ML-r2SCAN+U predicts that Mg$_{13}$TiV$_{6}$P$_{2}$O$_{35}$ (space group I-4m2) has a Debye temperature of 635 K.
ML-r2SCAN meta-GGA gives Ba$_{2}$CePaPo$_{6}$ (space group Fm-3m) a distance to the next conduction band of its spin of 0.01 eV.